orthorhombic YGaOS2 (Pbcm) / ML-r2SCAN / formation energy from the elements -2.11 eV per atom
orthorhombic Mg4O3 (Pmc21) / ML-r²SCAN+rVV10 / formation energy from the elements -2.51 eV per atom